crystal & space group & theory & vibrational free energy (50 K) [meV/atom] \\
\hline
LaCuOS & P21/c & ML-r2SCAN meta-GGA & 38 \\
Sc$_{2}$S$_{3}$ & C2/m, No. 12 & ML-r2SCAN+rVV10 & 42 \\
BiOCl & P4/nmm, No. 129 & ML-r2SCAN+rVV10 & 39 \\
AlGaCaO$_{4}$ & Pbam, No. 55 & ML-r2SCAN meta-GGA & 75 \\